Learned estimates of DFT results for possibly hypothetical materials.

We ran ML-DFT-r2SCAN on K₂₃TlC₁₂N₂₄ (Cm) and found that its predicted VBM–CBM gap is 3.14 eV.

We ran ML-DFT-r2SCAN on Mo₄N₃H (P6₃/mmc) and found that its predicted VBM–CBM gap is 0.00 eV.

We ran ML-r2SCAN+rVV10 on Al₂La₃CsSi₂Te₂ (P-3) and found that its predicted VBM–CBM gap is 0.00 eV.

When Sc₃CsO₅ (P2₁/m) is calculated with ML-DFT-r2SCAN, the predicted VBM–CBM gap is 4.08 eV.